All values below are estimates from a machine-learned model of what the named method would give, not calculations or measurements. Some random noise has been added.

Within the ML-estimated hybrid DFT (HSE06) approximation, the trapping energy (energy released when the neutral cluster binds one more neutral interstitial) for the complex formed when interstitial sulfur joins a vacancy whose nearest neighbours include two B in diamond cubic Si (Fd-3m) takes the value 5.7 eV.
Density functional theory with ML-estimated DFT (r2SCAN) puts the solute segregation energy (energy with the dopant at its preferred interface site less that with it in the semiconductor) for tin on the Si sublattice at the plane of contact between Ga (α-gallium) and Si(001) (remark: an idealized interface) at about -0.38 eV.
System: the vacancy–B complex (V_N–B_i) in h-BN (No. 194); functional: ML-estimated hybrid DFT (HSE06); binding energy (positive if they attract) (between neutral defects): 6.7 eV.
ML-estimated hybrid DFT (HSE06) | the vacancy-dopant cluster N2BeV in diamond-cubic Ge | full dissociation energy (cost of separating the cluster into a vacancy and individual dopants, all neutral) | 4.3 eV
Evaluating the dopant segregation energy (positive if the dopant prefers the semiconductor interior to every interface site) for the zirconium interstitial at the interface of SiGe(110) with an overlayer of SrSi (remark: an idealized interface) with ML-estimated DFT (r2SCAN) gives -2.2 eV.
Q: What is the ML-estimated DFT (r2SCAN) interface segregation energy for a substitutional tellurium atom at the SiGe(001) face beneath a layer of Ti (remark: an idealized interface)? A: -2.4 eV.
Estimated pairing energy (energy released on pairing) for neutral defects for a pair made of a F interstitial defect and a Ti interstitial defect (Fᵢ–Tiᵢ) in monoclinic HfO₂ (ML-estimated hybrid DFT (HSE06)): 4.5 eV.
With ML-estimated hybrid DFT (HSE06), the neutral-pair binding energy (positive when the pair is more stable than its separate neutral parts) for hydrogen substituting for Se and vanadium substituting for Mo in adjacent positions in the 1L-MoSe2 lattice is 0.6 eV.
Estimated interfacial segregation energy for the Al_Si substitutional defect where ScIn3 meets SiGe(001) (remark: an idealized interface) (ML-estimated DFT (r2SCAN)): -1.2 eV.
